Estimates, from a fitted model

# ML-estimated bulk modulus B [GPa]; ML-estimated formation enthalpy [eV atom⁻¹]
H14Sn3Sr4 | 28, -0.33
O3SrZn | 110, -1.96
BiS | 40, -0.30
Nd2Cd0.3Sn1.7O7 | 180, -2.85
TmCs0.1Fe0.9O3 | 180, -2.90
AsBBaO | 45, -1.82
Ba0.25Sr0.75F2 | 65, -4.21